# A fitted model's guesses (not first-principles results)

InSbO4 (P21/c), oxygen-site chlorine
functional: ML-r2SCAN with HSE06 band edges
remark: further charges may be stable
trap level Et − Ev (0/+1): 2.70 eV

LaRh (Cmcm)
functional: ML-r2SCAN+rVV10
predicted energy band gap: 0.00 eV